Rough figures, taken from calculations and perturbed at random

SnO2 (space group P42/mnm), Au migration by the interstitial mechanism, rutile, charge +1 by approximate r2SCAN → E_m along [0 0 1] 0.27 eV
α-quartz GeO₂ (space group P3₁21, #152), Hfᵢ migration, charge state +4 by approximate HSE06 → E_m along [0 0 1] 1.23 eV
bixbyite Sc₂O₃ (space group Ia3̄, #206), Caᵢ migration, charge state +2 by approximate r2SCAN → E_mig for 3D diffusion 2.28 eV
zinc blende ZnSe (space group F4̄3m, #216), Arᵢ migration, charge state 0 by approximate r2SCAN → E_mig for 3D diffusion 0.91 eV
zinc blende CdTe (space group F4̄3m, #216), Sbᵢ migration, charge state +1 by approximate r2SCAN (remark: The search reached its limit of time before it had tried every likely hop, so a lower path is likelier than usual) → E_mig for 3D diffusion 0.63 eV
fluorite-type NiSi₂ (space group Fm3̄m, #225), Oᵢ migration by approximate r2SCAN → E_mig for 3D diffusion 0.62 eV
ZnTe (space group F-43m), Cd migration by the vacancy mechanism, zinc-blende, on Zn's site, paired with a vacancy of Zn, charge -2 by approximate r2SCAN → E_mig for 3D diffusion 1.48 eV
ordered zinc blende SiGe (space group F4̄3m, #216), Bᵢ migration, charge state +1 by approximate r2SCAN → E_mig for 3D diffusion 0.38 eV
fluorite-type CaF₂ (space group Fm3̄m, #225), Wᵢ migration, charge state +2 by approximate r2SCAN (remark: 4 of the search's elastic bands or relaxations gave no result, which could hide a lower path; r2SCAN's barrier changed by -0.58 eV from the smaller supercell to the larger, so it may not be converged in the cell's size; The program warned of excitonic_instability at the lowest form or on the highest hop, so an electronic state may not be the lowest; At the highest saddle the closed shell isn't the lowest electronic state) → E_mig for 3D diffusion 4.03 eV
diamond-cubic C (space group Fd3̄m, #227), Agᵢ migration, charge state +1 by approximate HSE06 → E_mig for 3D diffusion 3.73 eV
θ-Al₂O₃ (space group C2/m, #12), Laᵢ migration, charge state +3 by approximate r2SCAN → E_m along [0 1 0] 2.33 eV
zinc blende GaAs (space group F4̄3m, #216), Ga-vacancy-assisted migration of Ga-site Mg, charge state -4 by approximate r2SCAN (remark: The guest and the vacancy have formal charges of one sign, so they may repel, and be kept together only by the definition; In r2SCAN a form with the empty site further from the guest, or the host further rearranged, lies up to 0.2 eV below the lowest compact form; The r2SCAN search in 216 sites also met a path whose top is at only about 1.8 eV) → E_mig for 3D diffusion 2.08 eV
WSe2 (space group P63/mmc), N migration by the vacancy mechanism, bulk 2H, on Se's site, paired with a vacancy of Se, charge -1 by approximate r2SCAN → migration energy for two-dimensional diffusion in the (0 0 1) plane 2.86 eV
monoclinic ZrO₂ (space group P2₁/c, #14), Sᵢ migration, charge state +2 by approximate r2SCAN → migration energy for two-dimensional diffusion in the (1 0 0) plane 2.55 eV
wurtzite BeO (space group P6₃mc, #186), Be-vacancy-assisted migration of Be-site Ti, charge state 0 by approximate r2SCAN → migration energy for two-dimensional diffusion in the (0 0 1) plane 2.55 eV
Y3Al5O12 (space group Ia-3d), Ru migration by the interstitial mechanism, garnet, charge +4, unpaired electrons: 2 by approximate HSE06 (remark: In r2SCAN a form with the displaced host atom further from the guest, or the host further rearranged, lies up to 0.2 eV below the lowest compact form) → E_mig for 3D diffusion 1.93 eV
rutile TiO₂ (space group P4₂/mnm, #136), Crᵢ migration, charge state +3, unpaired electrons: 3 by approximate r2SCAN (remark: By the program's test, r2SCAN's top is a crossing of two electronic states, and not a smooth saddle) → E_m along [0 0 1] 1.65 eV
wurtzite GaN (space group P6₃mc, #186), Ga-vacancy-assisted migration of Ga-site Ge, charge state -2 by approximate r2SCAN → migration energy for two-dimensional diffusion in the (0 0 1) plane 2.47 eV
Ti (space group P63/mmc), Zn migration by the vacancy mechanism, hcp, on Ti's site, paired with a vacancy of Ti by approximate r2SCAN → migration energy for two-dimensional diffusion in the (0 0 1) plane 1.35 eV
rhombohedral YOF (space group R3̄m, #166), Moᵢ migration, charge state +2 by approximate HSE06 (remark: In r2SCAN the search met a form with two or more host atoms on other elements' sites, 3.9 eV under the path's top; The program warned of excitonic_instability at the lowest form or on the highest hop, so an electronic state may not be the lowest) → migration energy for two-dimensional diffusion in the (0 0 1) plane 5.23 eV
zinc blende InP (space group F4̄3m, #216), Ptᵢ migration, charge state 0 by approximate r2SCAN → E_mig for 3D diffusion 0.32 eV
wurtzite ZnO (space group P6₃mc, #186), Brᵢ migration, charge state -1 by approximate r2SCAN → E_mig for 3D diffusion 1 eV
tetragonal SrTiO₃ (space group I4/mcm, #140), Asᵢ migration, charge state +3 by approximate r2SCAN (remark: At the highest saddle the closed shell isn't the lowest electronic state) → E_mig for 3D diffusion 1.73 eV
tetragonal SnO (space group P4/nmm, #129), Siᵢ migration, charge state +2 by approximate r2SCAN (remark: r2SCAN's barrier changed by +0.76 eV from the smaller supercell to the larger, so it may not be converged in the cell's size; The r2SCAN search in 216 sites also met a path whose top is at only about 1.3 eV) → migration energy for two-dimensional diffusion in the (0 0 1) plane 2.35 eV